## ML WS2/Rh(100) interface
ML-r²SCAN+rVV10 with HSE06 band edges results
remark: this method failed a lab check
electron barrier: 0.96 eV

## ML WSSe (Se side down)/Rh(100) interface
ML-r²SCAN+rVV10 with HSE06 band edges results
remark: this method failed a lab check
electron barrier: 1.11 eV

## monolayer TiS3 on ZrN(100)
ML-r²SCAN+rVV10 with HSE06 band edges results
remark: this method failed a lab check
electron barrier: 0.11 eV

## ML ZrSe2/Zr(0001) interface
ML-r²SCAN+rVV10 with HSE06 band edges results
remark: this method failed a lab check
electron barrier: 0.32 eV

## ML PtS2/WSi2(110) interface
ML-r²SCAN+rVV10 with HSE06 band edges results
remark: this method failed a lab check
electron barrier: 1.09 eV

## ML ZrSe2/Bi(0001) interface
ML-r²SCAN+rVV10 with HSE06 band edges results
remark: this method failed a lab check
electron barrier: 0.20 eV

## ML SnSe/Cr(110) interface
ML-r²SCAN+rVV10 with HSE06 band edges results
remark: this method failed a lab check
electron barrier: 0.78 eV

## ML BiOCl/CoSi2(110) interface
ML-r²SCAN+rVV10 with HSE06 band edges results
remark: this method failed a lab check
electron barrier: -0.02 eV

## monolayer GaSe on VTe2
ML-r²SCAN+rVV10 with HSE06 band edges results
remark: this method failed a lab check
electron barrier: 1.42 eV

## monolayer WSSe (S side down) on TiTe2
ML-r²SCAN+rVV10 with HSE06 band edges results
remark: this method failed a lab check
electron barrier: 0.96 eV

## ML PdSe2/Ta2Se interface
ML-r²SCAN+rVV10 with HSE06 band edges results
remark: this method failed a lab check
electron barrier: 0.60 eV

## monolayer α-In2Se3 (tetrahedral In down) on As(0001)
ML-r²SCAN+rVV10 with HSE06 band edges results
remark: this method failed a lab check
electron barrier: 0.57 eV

## ML MoTe2/Ag(111) interface
ML-r²SCAN+rVV10 with HSE06 band edges results
remark: this method failed a lab check
electron barrier: 0.42 eV

## ML PtTe2/ZrTe2 interface
ML-r²SCAN+rVV10 with HSE06 band edges results
remark: this method failed a lab check
electron barrier: 0.88 eV

## ML MoSe2/AuAl2(111) interface
ML-r²SCAN+rVV10 with HSE06 band edges results
remark: this method failed a lab check
electron barrier: 0.64 eV

## monolayer ZrNCl on Re(0001)
ML-r²SCAN+rVV10 with HSE06 band edges results
remark: this method failed a lab check
electron barrier: 0.08 eV

## ML WSSe (S side down)/Tl(10-10) interface
ML-r²SCAN+rVV10 with HSE06 band edges results
remark: this method failed a lab check
electron barrier: 0.24 eV

## ML arsenene/TaN(110) interface
ML-r²SCAN+rVV10 with HSE06 band edges results
remark: this method failed a lab check
electron barrier: 0.92 eV

## ML GeS/Co(0001) interface
ML-r²SCAN+rVV10 with HSE06 band edges results
remark: this method failed a lab check
electron barrier: 1.02 eV

## ML MoTe2/VN(100) interface
ML-r²SCAN+rVV10 with HSE06 band edges results
remark: this method failed a lab check
electron barrier: 0.30 eV

## ML MoSe2/WSi2(110) interface
ML-r²SCAN+rVV10 with HSE06 band edges results
remark: this method failed a lab check
electron barrier: 0.60 eV

## ML MoSSe (Se side down)/NbN(100) interface
ML-r²SCAN+rVV10 with HSE06 band edges results
remark: this method failed a lab check
electron barrier: 0.35 eV

## ML WSSe (Se side down)/RhTe2 interface
ML-r²SCAN+rVV10 with HSE06 band edges results
remark: this method failed a lab check
electron barrier: 1.48 eV

## ML Sb2Te3/TiN(100) interface
ML-r²SCAN+rVV10 with HSE06 band edges results
remark: this method failed a lab check
electron barrier: -0.45 eV